# Output of a DFT surrogate for materials that may not exist (not first-principles results)

ML-r²SCAN+U run on BiBeNi₂O₆ (C2/m) finished: plasma frequency = 1.33 eV
ML-r²SCAN+rVV10 run on amorphous Se₀.₆₄Ca₀.₃₂In₀.₀₄ (remark: a learned potential made the glass) finished: Young's modulus = 32.0 GPa
ML-r²SCAN+rVV10 with HSE06 band edges run on Fd-3m C(110) on P42/ncm AuBr(001) finished: valence offset (film less substrate) = -1.16 eV
ML-r2SCAN run on Sc (Im3̄m), Al at infinite dilution finished: heat of solution from its element = -0.95 eV